At the ML-r2SCAN level, FeGe4Ni3O4Po4 (P4/mbm) shows a mean sound speed of 2.01 km/s. At the ML-r2SCAN level, Zn2SO4 (C2/c) shows a gap slope with pressure of 6 meV/GPa. According to ML-r2SCAN, Ge2Ni10RhSi6Sr (P312) has a daylight through a 10 nm film of 25.9 %. According to ML-r2SCAN, AsCNbY (P-3m1) has a cohesive energy with spin-orbit coupling of 6.18 eV/atom.